Machine-learning estimates, not calculations

crystal; space group; case; theory; result
2H-WSe2; P63/mmc; K on W's site next to interstitial Mn; estimated HSE06; binding energy (positive if they attract) (K_W(-2) + Mn_i(+1) → K_W–Mn_i(-1)) 2.7 eV
zinc-blende GaSb; F-43m; As on Sb's site next to interstitial N; ML-predicted HSE06; binding energy (positive if they attract) (As_Sb(0) + N_i(+1) → As_Sb–N_i(+1)) 0.39 eV